Machine-learning estimates, not calculations

| compound | theory | remark | result |
|---|---|---|---|
| tetragonal lithium cyanamide (101) on post-perovskite CaPtO3(010) | ML-estimated r²SCAN+rVV10 | - | separation work 1.52 J/m² |
| fcc copper(100) on chalcopyrite CuBS2(103) | ML-estimated r²SCAN+rVV10 | this method failed a lab check: work of separation | separation work 1.4 J/m² |
| hexagonal molybdenum monocarbide (10-11) on orthorhombic Pd2B(101) | ML-estimated r²SCAN+rVV10 | - | separation work 3.3 J/m² |
| α-MoGe2(001) on tetragonal titanium diantimonide (101) | ML-estimated r²SCAN+rVV10 | - | separation work 2.25 J/m² |
| orthorhombic silicon disulfide (100) on tetragonal scandium phosphate (110) | ML-estimated r²SCAN+rVV10 | - | separation work 0.21 J/m² |
| cubic zirconia(111) on rhombohedral KPrS2(10-14) | ML-estimated r²SCAN+rVV10 | - | separation work 0.55 J/m² |
| Pnma YAlO3(001) on Ia-3 Dy2O3(110) | ML-estimated r²SCAN+rVV10 | - | separation work 2 J/m² |
| AlB2-type yttrium disilicide (10-10) on orthorhombic barium hydride (100) | ML-estimated r²SCAN+rVV10 | this method failed a lab check: work of separation | separation work 0.95 J/m² |
| osmium(0001)/Ta-ended tantalum nitride (0001) (ε-TaN structure) interface | ML-estimated r²SCAN+rVV10 | this method has passed no lab check, and failed one on pairs that react | ideal work of separation (W_sep) 6.62 J/m² |
| P63/mmc LaSeF(0001) on Fm-3m Cs2PtCl6(111) | ML-estimated r²SCAN+rVV10 | - | separation work 0.35 J/m² |
| hexagonal tungsten carbide (10-11) on cubic rubidium selenide (111) | ML-estimated r²SCAN+rVV10 | this method failed a lab check: work of separation | separation work 0.47 J/m² |
| hexagonal LaCu2(10-11) on fcc aluminum(111) | ML-estimated r²SCAN+rVV10 | - | separation work 2.25 J/m² |